Estimated by a model fitted to DFT

{"formula": "alpha-quartz SiO2", "case": "Sr at a Si site paired with a Zn_Si substitution", "xc": "surrogate HSE06", "binding energy with the Fermi level at mid-gap [eV]": -0.81}
{"formula": "wurtzite ZnO", "sg": "P63mc", "case": "nearest-neighbor pair of a lithium interstitial and tin substituting for zinc", "xc": "surrogate HSE06", "fixed-charge binding energy (q = +3) [eV]": -0.95}
{"formula": "2H-MoS2", "sg": "P63/mmc", "case": "N on S's site next to interstitial F", "xc": "ML-HSE06", "binding energy (positive if they attract) (Fermi level at mid-gap) [eV]": -0.14}
{"formula": "4H-SiC", "case": "Sn_Si substitutional defect immediately neighbouring a single Cl atom replacing C", "xc": "estimated HSE06", "neutral binding energy [eV]": 0.36}
{"formula": "wurtzite GaN", "sg": "P63mc", "case": "Sc on the Ga site paired with a Mn_i interstitial", "xc": "ML-predicted HSE06", "binding energy at E_F = the conduction band's bottom [eV]": 0.35}
{"formula": "monoclinic HfO2", "sg": "P21/c", "case": "vacancy of O next to interstitial vanadium (V, which isn't a vacancy)", "xc": "surrogate HSE", "association energy for V_O• + vanadiumᵢ× ⇌ (V_O-vanadiumᵢ)• (isolated defects minus complex) [eV]": 1.4}
{"formula": "rutile TiO2", "case": "Li_Ti-V_O pair", "xc": "ML-estimated HSE06", "neutral complex dissociation energy [eV]": 5.53}
{"formula": "c-BAs", "case": "nearest-neighbor pair of a Cu_B substitution and beryllium on the boron site", "xc": "ML-HSE06", "binding energy for E_F pinned at the conduction band's bottom [eV]": -0.88}
{"formula": "θ-Al2O3", "sg": "C2/m", "case": "Si on O's site next to interstitial Cu", "xc": "ML-predicted HSE06", "binding energy of the pair in charge state +2 [eV]": 0.79}
{"formula": "diamond cubic Si", "sg": "Fd-3m", "case": "Ge_Si-Cl_i complex", "xc": "surrogate HSE06", "complex binding energy with E_F at the valence band's top [eV]": -0.05}
{"formula": "Si2N2O", "sg": "Cmc21", "case": "extra, interstitial fluorine atom beside magnesium at a silicon site", "xc": "ML-predicted HSE06", "binding energy for Mg_Si(0) + F_i(0) → Mg_Si–F_i(0) [eV]": 1.64}
{"formula": "HfZrO4", "sg": "Pc", "case": "Ga on Hf's site next to Se on O's site, an ordered alloy", "xc": "ML-predicted HSE06", "pair binding energy at total charge +7 [eV]": 2.89}
{"formula": "cubic Y2O3", "sg": "Ia-3", "case": "single Sn atom replacing Y and substitutional Ca on the Y site on neighbouring sites", "xc": "estimated HSE06", "association energy for Ca_Y(-1) + Sn_Y(-1) → Ca_Y–Sn_Y(-2) [eV]": -0.12}
{"formula": "bulk hexagonal BN", "case": "single Cl atom replacing N next to substitutional Sb on the B site", "xc": "estimated HSE06", "binding energy at E_F = mid-gap [eV]": 2.07}
{"formula": "InGaZnO4", "sg": "P2/m", "case": "nearest-neighbor pair of substitutional Sr on the Ga sublattice and substitutional Hf on the Zn sublattice, an ordered alloy", "xc": "ML-estimated HSE06", "neutral-state association energy [eV]": 3.04}
{"formula": "zircon, ZrSiO4", "case": "Ba on Si's site next to a vacancy of Zr", "xc": "surrogate HSE06", "pair binding energy at total charge 0 [eV]": 4.19}
{"formula": "zinc-blende ZnS", "case": "V_S vacancy next to a Ni interstitial", "xc": "surrogate HSE06", "Fermi-level-dependent binding energy at the valence band's top [eV]": -1.3}
{"formula": "zinc-blende GaAs", "case": "empty As lattice site and the F_i defect side by side", "xc": "estimated HSE06", "neutral-state association energy [eV]": 2.46}
{"formula": "β-Ga2O3", "case": "C on O's site next to interstitial Cl", "xc": "estimated HSE06", "binding energy associated with C_O(0) + Cl_i(+1) → C_O–Cl_i(+1) [eV]": 1.37}
{"formula": "zinc-blende GaSb", "case": "nearest-neighbor pair of Zn on the Ga site and substitutional La on the Ga sublattice", "xc": "estimated HSE06", "pair binding energy for a Fermi level at the valence band's top [eV]": 0.11}
{"formula": "bixbyite In2O3", "case": "extra, interstitial N atom beside substitutional Al on the In sublattice", "xc": "ML-HSE06", "pair binding energy for a Fermi level at the conduction band's bottom [eV]": 0.4}
{"formula": "rock-salt MgO", "case": "C_O-Hf_Mg pair", "xc": "ML-estimated HSE06", "neutral-state association energy [eV]": 6.25}
{"formula": "β-Si3N4", "case": "substitutional Nb on the Si site and an extra C atom between lattice sites on neighbouring sites", "xc": "estimated HSE06", "binding energy evaluated at the conduction band's bottom [eV]": 0.47}
{"formula": "rutile SnO2", "case": "In at a site normally held by Sn in the first coordination shell of a single Be interstitial", "xc": "ML-predicted HSE06", "binding energy (positive if they attract) (Fermi level at mid-gap) [eV]": 1.2}
{"formula": "zinc-blende SiGe", "case": "nearest-neighbor pair of a Sb atom occupying a Si site and Mg on the Ge site, an ordered alloy", "xc": "ML-estimated HSE06", "neutral complex dissociation energy [eV]": 1.72}
{"formula": "bulk 2H-WSe2", "case": "nearest-neighbour configuration of interstitial W and a vacant Se site", "xc": "estimated HSE06", "binding energy of the complex formed via v_Se(0) + W_i(+1) → v_Se–W_i(+1) [eV]": 1.91}
{"formula": "monoclinic ZrO2", "case": "Ge_Zr-Co_i complex", "xc": "estimated HSE06", "binding energy (positive if they attract) (Fermi level at mid-gap) [eV]": 0.61}
{"formula": "bulk 2H-WS2", "case": "Sr_W-V_W complex", "xc": "estimated HSE06", "binding energy when E_F lies at the valence band's top [eV]": 2.83}
{"formula": "HfSiO4", "sg": "I41/amd", "case": "C_O-Sc_Si pair", "xc": "ML-HSE06", "charge-conserving binding energy for C_O(-1) + Sc_Si(-1) → C_O–Sc_Si(-2) [eV]": -0.62}
{"formula": "zinc-blende ZnSe", "case": "complex of Ti on the Zn sublattice and a single K atom replacing Zn at nearest-neighbour separation", "xc": "ML-predicted HSE06", "Fermi-level-dependent binding energy at the valence band's top [eV]": 0.73}
{"formula": "cubic Sc2O3", "case": "Al on Sc's site next to interstitial K", "xc": "ML-estimated HSE06", "neutral complex dissociation energy [eV]": 0.76}